Estimates from a network trained on simulations for known or invented materials.

At the ML-r²SCAN with HSE06 band edges level, a Nb₅Sb₄ contact to Ge(111) (remark: this method failed a lab check) shows an electron barrier height of 0.6 eV. According to ML-r²SCAN with HSE06 band edges, a Ru contact to O-terminated diamond(001) (remark: this method failed a lab check) has an electron barrier height of 3.3 eV. At the ML-r²SCAN with HSE06 band edges level, a HfOs contact to SiGe(001) (remark: this method failed a lab check) shows an electron barrier height of 0.5 eV. At the ML-r²SCAN with HSE06 band edges level, a Ni₂P contact to GaN(10-10) (remark: this method failed a lab check) shows an electron barrier height of 0.9 eV. At the ML-r²SCAN with HSE06 band edges level, a V₅Si₃ contact to Cd₂SeTe(001) (remark: this method failed a lab check) shows an electron barrier height of 0.0 eV. At the ML-r²SCAN with HSE06 band edges level, a VPt₃ contact to InGaAs₂(001) (remark: this method failed a lab check) shows an electron barrier height of 0.0 eV. At the ML-r²SCAN with HSE06 band edges level, Ti3SiC2 on GaN(0001) (remark: this method failed a lab check) shows an electron barrier height of 1.4 eV. At the ML-r²SCAN with HSE06 band edges level, a Nb₅Si₃ contact to InAlP₂(001) (remark: this method failed a lab check) shows an electron barrier height of 1.0 eV. At the ML-r²SCAN with HSE06 band edges level, a WRh₃ contact to Si(110) (remark: this method failed a lab check) shows an electron barrier height of 0.6 eV. According to ML-r²SCAN with HSE06 band edges, a Sn contact to ZnO(000-1) (remark: this method failed a lab check) has an electron barrier height of 0.1 eV. At the ML-r²SCAN with HSE06 band edges level, a V₂Ga₅ contact to Si(001), with La segregated at the interface (remark: this method failed a lab check) shows an electron barrier height of 0.3 eV. At the ML-r²SCAN with HSE06 band edges level, a Ga contact to diamond(110) (remark: this method failed a lab check) shows an electron barrier height of 4.3 eV. According to ML-r²SCAN with HSE06 band edges, a TaPd₂ contact to c-BN(110) (remark: this method failed a lab check) has an electron barrier height of 3.0 eV. According to ML-r²SCAN with HSE06 band edges, a PtGe contact to AlGaN₂(0001) (remark: this method failed a lab check) has an electron barrier height of 2.1 eV. According to ML-r²SCAN with HSE06 band edges, a TiCu contact to AlGaN₂(10-10) (remark: this method failed a lab check) has an electron barrier height of 1.3 eV. At the ML-r²SCAN with HSE06 band edges level, a W₅Si₃ contact to Si(001), with S segregated at the interface (remark: this method failed a lab check) shows an electron barrier height of 0.5 eV. According to ML-r²SCAN with HSE06 band edges, a Zr₂Ni contact to Ge(001) (remark: this method failed a lab check) has an electron barrier height of 0.4 eV. According to ML-r²SCAN with HSE06 band edges, HfW2 on Ge(001) (remark: this method failed a lab check) has an electron barrier height of 0.4 eV. At the ML-r²SCAN with HSE06 band edges level, an AuSb₂ contact to Si(110), with Pt segregated at the interface (remark: this method failed a lab check) shows an electron barrier height of 0.7 eV. At the ML-r²SCAN with HSE06 band edges level, a RhIn contact to ZnO(000-1) (remark: this method failed a lab check) shows an electron barrier height of 0.4 eV. According to ML-r²SCAN with HSE06 band edges, PdSn4 on 6H-SiC(0001) (remark: this method failed a lab check) has an electron barrier height of 1.2 eV. According to ML-r²SCAN with HSE06 band edges, a ZrSi₂ contact to AlN(000-1) (remark: this method failed a lab check) has an electron barrier height of 2.4 eV. At the ML-r²SCAN with HSE06 band edges level, a Ti₅N₃ contact to ZnO(10-10) (remark: this method failed a lab check) shows an electron barrier height of -0.1 eV. According to ML-r²SCAN with HSE06 band edges, an OsB₂ contact to ZnO(10-10) (remark: this method failed a lab check) has an electron barrier height of -0.2 eV. According to ML-r²SCAN with HSE06 band edges, a ScCu contact to Si(111) (remark: this method failed a lab check) has an electron barrier height of 0.2 eV. According to ML-r²SCAN with HSE06 band edges, Gd3Si5 on 3C-SiC(001) (remark: this method failed a lab check; 4f levels left out) has an electron barrier height of 0.3 eV. At the ML-r²SCAN with HSE06 band edges level, a VIr contact to β-Ga₂O₃(100) (remark: this method failed a lab check) shows an electron barrier height of 0.4 eV. At the ML-r²SCAN with HSE06 band edges level, an AuGa contact to diamond(110) (remark: this method failed a lab check) shows an electron barrier height of 4.2 eV. According to ML-r²SCAN with HSE06 band edges, a Ru₂P contact to Si(111), with Er segregated at the interface (remark: this method failed a lab check; 4f levels left out) has an electron barrier height of 0.4 eV. According to ML-r²SCAN with HSE06 band edges, a Nb₃In contact to AlGaN₂(0001) (remark: this method failed a lab check) has an electron barrier height of 1.2 eV. At the ML-r²SCAN with HSE06 band edges level, a Sn contact to 3C-SiC(110) (remark: this method failed a lab check) shows an electron barrier height of 0.6 eV. According to ML-r²SCAN with HSE06 band edges, a TiB contact to H-terminated diamond(111) (remark: this method failed a lab check) has an electron barrier height of 4.7 eV.